ML-r²SCAN predicts that the Ga2AsP(110)/IrSn2 interface has an interface energy E_int of 0.96 J m⁻².
ML-r²SCAN gives the 6H-SiC(0001)/Mg interface an interface energy E_int of 1.14 J m⁻².
ML-r²SCAN predicts that the Ga2AsP(110)/Pd5B2 interface has an interface energy E_int of 0.52 J m⁻².
ML-r²SCAN gives the Cd2SeTe(001)/NbPd3 interface an interface energy E_int of 0.67 J m⁻².
ML-r²SCAN predicts that the α-Ga2O3(0001)/TiPt3 interface has an interface energy E_int of 0.45 J m⁻².
ML-r²SCAN gives GdB6 on O-terminated diamond(110) an interface energy E_int of -3.65 J m⁻².
ML-r²SCAN predicts that the ZnO(0001)/Ni2Ge interface has an interface energy E_int of 1.42 J m⁻².
ML-r²SCAN gives the Si(111)/YRh interface, with Ca segregation an interface energy E_int of -0.47 J m⁻².
ML-r²SCAN predicts that Nb5Si3 on 6H-SiC(000-1) has an interface energy E_int of 2.46 J m⁻².
ML-r²SCAN gives Nb5Sb4 on ZnO(000-1) an interface energy E_int of -0.27 J m⁻².
ML-r²SCAN gives the GaSb(110)/ScH2 interface an interface energy E_int of 0.65 J m⁻².
ML-r²SCAN gives the 3C-SiC(110)/Ni2In interface an interface energy E_int of 1.36 J m⁻².
ML-r²SCAN predicts that Y3Si5 on ZnO(10-10) has an interface energy E_int of -2.96 J m⁻².
ML-r²SCAN gives the Ge(001)/TiAl interface an interface energy E_int of 0.44 J m⁻².
ML-r²SCAN predicts that the InGaP2(001)/AuCu3 interface has an interface energy E_int of 0.78 J m⁻².
ML-r²SCAN predicts that the diamond(111)/Y2Au interface has an interface energy E_int of 2.61 J m⁻².
ML-r²SCAN predicts that the diamond(110)/Lu interface has an interface energy E_int of 2.49 J m⁻².
ML-r²SCAN predicts that the InAlP2(001)/ZrMo2 interface has an interface energy E_int of -0.31 J m⁻².
ML-r²SCAN gives ZrCo on SiGe(110) an interface energy E_int of 0.15 J m⁻².
ML-r²SCAN gives the InAs(001)/Fe3Sn interface an interface energy E_int of 1.62 J m⁻².
ML-r²SCAN gives the InP(001)/Mg2La interface an interface energy E_int of -1.49 J m⁻².
ML-r²SCAN predicts that the Si(001)/Sc5Si3 interface, with Cl segregation has an interface energy E_int of 0.32 J m⁻².
ML-r²SCAN gives the 4H-SiC(0001)/TiB2 interface an interface energy E_int of 1.49 J m⁻².
ML-r²SCAN predicts that the AlGaN2(000-1)/Eu interface has an interface energy E_int of -0.03 J m⁻².
ML-r²SCAN predicts that the InP(001)/α-FeSi2 interface has an interface energy E_int of 1.71 J m⁻².
ML-r²SCAN predicts that the 6H-SiC(0001)/ReSi interface has an interface energy E_int of 1.99 J m⁻².
ML-r²SCAN gives the c-BN(001)/Sn interface an interface energy E_int of 4.62 J m⁻².
ML-r²SCAN predicts that the InAlP2(001)/WB2 interface has an interface energy E_int of 1.63 J m⁻².
ML-r²SCAN gives the AlSb(110)/In interface an interface energy E_int of 0.30 J m⁻².
ML-r²SCAN predicts that Zr on H-terminated diamond(111) has an interface energy E_int of 0.76 J m⁻².
ML-r²SCAN predicts that the AlSb(001)/Ir interface has an interface energy E_int of -0.26 J m⁻².
ML-r²SCAN predicts that Mo2N on GaAs(001) has an interface energy E_int of 1.22 J m⁻².